Predictions of a model fitted to DFT for known or invented materials.

SrxCa1−xTiO3 (x = 0.5)/LaAlO3 on Sr0.5Pb0.5TiO3(001) was studied in an ML model of a dielectric-dependent hybrid + SOC (remark: this method failed a lab check), where its valence band offset E_v(Sr0.5Ca0.5TiO3) − E_v(LaAlO3) equals 0.15 eV.
PbZr0.25Ti0.75O3/PbGeO3 on AgTaO3(001) was studied in an ML model of a dielectric-dependent hybrid + SOC (remark: this method failed a lab check), where its valence band offset E_v(PbZr0.25Ti0.75O3) − E_v(PbGeO3) equals 0.25 eV.
AgNbO3/BiGaO3 on SrTiO3(001) was studied in an ML model of a dielectric-dependent hybrid + SOC (remark: this method failed a lab check), where its valence band offset E_v(AgNbO3) − E_v(BiGaO3) equals 0.00 eV.
Within an ML model of a dielectric-dependent hybrid + SOC, Ba0.5Sr0.5HfO3/KTaO3 on SrTiO3(001) (remark: this method failed a lab check) is found to have a valence band offset E_v(Ba0.5Sr0.5HfO3) − E_v(KTaO3) of 0.03 eV.
Within an ML model of a dielectric-dependent hybrid + SOC, CaxPb1−xSnO3 (x = 0.5)/BaSnO3 on BaHf0.25Sn0.75O3(001) (remark: this method failed a lab check) is found to have a valence band offset E_v(Ca0.5Pb0.5SnO3) − E_v(BaSnO3) of 1.05 eV.
β-Ga2O3/β-(AlxIn1−x)2O3 (x = 0.75) on β-Al0.5Ga1.5O3(−201) was studied in an ML model of a dielectric-dependent hybrid + SOC (remark: this method failed a lab check), where its valence band offset E_v(β-Ga2O3) − E_v(β-Al1.5In0.5O3) equals 0.01 eV.
YScO3/BaTixGe1−xO3 (x = 0.75) on K0.5Na0.5Ta0.75Nb0.25O3(001) was studied in an ML model of a dielectric-dependent hybrid + SOC (remark: this method failed a lab check), where its valence band offset E_v(YScO3) − E_v(BaTi0.75Ge0.25O3) equals -0.16 eV.
SrxPb1−xSnO3 (x = 0.5)/BaSnxTi1−xO3 (x = 0.25) on SrZr0.25Sn0.75O3(001) was studied in an ML model of a dielectric-dependent hybrid + SOC (remark: this method failed a lab check), where its valence band offset E_v(Sr0.5Pb0.5SnO3) − E_v(BaSn0.25Ti0.75O3) equals 0.43 eV.
BaxCa1−xHfO3 (x = 0.5)/BaxSr1−xTiO3 (x = 0.5) on SrZr0.25Hf0.75O3(001) was studied in an ML model of a dielectric-dependent hybrid + SOC (remark: this method failed a lab check), where its valence band offset E_v(Ba0.5Ca0.5HfO3) − E_v(Ba0.5Sr0.5TiO3) equals -0.90 eV.
Within an ML model of a dielectric-dependent hybrid + SOC, β-(InxGa1−x)2O3 (x = 0.25)/β-AlGaO3 on β-Ga2O3(001) (remark: this method failed a lab check) is found to have a valence band offset E_v(β-In0.5Ga1.5O3) − E_v(β-AlGaO3) of 0.24 eV.
Within an ML model of a dielectric-dependent hybrid + SOC, NaSbO3/KTaO3 on NdGaO3(001) (remark: this method failed a lab check) is found to have a valence band offset E_v(NaSbO3) − E_v(KTaO3) of -0.62 eV.
Within an ML model of a dielectric-dependent hybrid + SOC, BiScO3/PbZrxSn1−xO3 (x = 0.75) on KNbO3(001) (remark: this method failed a lab check) is found to have a valence band offset E_v(BiScO3) − E_v(PbZr0.75Sn0.25O3) of 0.10 eV.
KTaxSb1−xO3 (x = 0.5)/K0.5Na0.5Ta0.25Nb0.75O3 on PrScO3(001) was studied in an ML model of a dielectric-dependent hybrid + SOC (remark: this method failed a lab check), where its valence band offset E_v(KTa0.5Sb0.5O3) − E_v(K0.5Na0.5Ta0.25Nb0.75O3) equals -0.46 eV.
β-AlGaO3/β-Al0.25In0.5Ga1.25O3 on β-Al1.25Ga0.75O3(010) was studied in an ML model of a dielectric-dependent hybrid + SOC (remark: this method failed a lab check), where its valence band offset E_v(β-AlGaO3) − E_v(β-Al0.25In0.5Ga1.25O3) equals -0.25 eV.
Within an ML model of a dielectric-dependent hybrid + SOC, β-(AlxIn1−x)2O3 (x = 0.75)/β-(InxGa1−x)2O3 (x = 0.125) on β-Al0.25In0.25Ga1.5O3(010) (remark: this method failed a lab check) is found to have a valence band offset E_v(β-Al1.5In0.5O3) − E_v(β-In0.25Ga1.75O3) of -0.20 eV.
Within an ML model of a dielectric-dependent hybrid + SOC, BaxCa1−xSnO3 (x = 0.5)/SrxPb1−xHfO3 (x = 0.5) on SrHfO3(001) (remark: this method failed a lab check) is found to have a valence band offset E_v(Ba0.5Ca0.5SnO3) − E_v(Sr0.5Pb0.5HfO3) of -1.48 eV.